In addition, the ML-estimated v_T of Zr₃V₂Zn₃GaC₂ is 3.72 km/s.